Estimates, from a fitted model

For each compound: ML-estimated direct band gap [eV]; ML-estimated dielectric constant; ML-estimated Debye temperature [K]
CsI₀.₇₅Br₀.₂₅ is 5.5 6.4 129
KNbCu2O4 is 2.6 10.2 293
Al0.7In0.3N (P63mc) is 4.0 9.9 656
Ge0.21Sn0.79S is 1.4 29.3 224
CuZnO₂ is 2.3 12.4 386
TlClO is 2.6 14.1 169
NiBr is 1.6 7.6 177
Cs₂TeO₃ is 4.5 7.4 151
CdK₂Cl₄ is 5.9 6.7 197
Nd₁.₀₉Bi₀.₉₁S₃ is 1.3 41.1 246
AgTiSrSe₃ is 1.0 33.6 206
Re₃Pr₂O₆ is 0.9 20.6 353
Ge₀.₈₅Sn₀.₁₅ is 0.45 18.4 321